Predictions of a model fitted to DFT for known or invented materials

crystalline Zr3HfN4 on amorphous Al2O3
functional: ML-r2SCAN
remark: a learned potential made the glass
rigid work of separation: 1.28 J/m²

AuTl on amorphous HfO2
functional: ML-r2SCAN
remark: a learned potential made the glass
rigid work of separation: 0.34 J/m²